monoclinic Sn3Sr2S8 in C2/m | ML-r²SCAN+rVV10 | conduction-band effective mass 0.5 m_e
hexagonal Ta6Ce2O19 in P6_3/mcm | ML-r2SCAN | conduction-band effective mass 38 m_e
monoclinic MgO2 in C2/m | ML-r²SCAN+rVV10, without spin-orbit coupling, over all directions | conduction-band effective mass 1.4 m_e
BaSc2ThN4 in Pmn21 | ML-r2SCAN | conduction-band effective mass 0.7 m_e
tetragonal Sn2ZnBeSb4 in I-4 | ML-r2SCAN | conduction-band effective mass 0.17 m_e
triclinic C14H11LaN2O11 in P-1 | ML-r²SCAN+rVV10 | conduction-band effective mass 7 m_e
tetragonal ZnLiCsPo2 in I-4m2 | ML-r²SCAN+rVV10 | conduction-band effective mass 0.13 m_e
monoclinic VS in C2/m | ML-r²SCAN+rVV10, without spin-orbit coupling, over all directions | conduction-band effective mass 2.0 m_e
FeAuCl2O10 in Cc | ML-r²SCAN+rVV10 | conduction-band effective mass 14 m_e
SrCu2Se2 in P-3m1 | ML-r2SCAN | conduction-band effective mass 0.15 m_e
monoclinic ZrCrLaMgO6 in Pc | ML-r²SCAN+U | conduction-band effective mass 4 m_e
orthorhombic Cu2Er2O5 in Pna2_1 | ML-r2SCAN | conduction-band effective mass 12 m_e